Machine-learning estimates, not calculations

When the first-neighbour pair formed by Sr at a site normally held by Hf and Sn at a site normally held by Hf in polar orthorhombic HfO2 is calculated with ML-estimated HSE06, the defect-pair binding energy for Sn_Hf(0) + Sr_Hf(+1) → Sn_Hf–Sr_Hf(+1) is 0.37 eV.